Machine-learning estimates, not calculations

{"formula": "P-31m Ta2N(0001) on P63/mmc Mg(0001)", "xc": "ML-estimated r2SCAN+rVV10", "interface separation energy [J/m²]": 3.1}
{"formula": "LaTe(100) (Fm-3m)/Te(10-10) (P3121) interface", "xc": "ML-estimated r2SCAN+rVV10", "remark": "this method failed a lab check: work of separation", "interface separation energy [J/m²]": 1.2}
{"formula": "Im-3m K(110) on P63/mmc Ti2GaC(10-10)", "xc": "ML-estimated r2SCAN+rVV10", "interface separation energy [J/m²]": 0.7}
{"formula": "FeNi3(111) (Pm-3m)/AlSb(111)A (F-43m) interface", "xc": "ML-estimated r2SCAN+rVV10", "remark": "this method failed a lab check: work of separation", "interface separation energy [J/m²]": 2.4}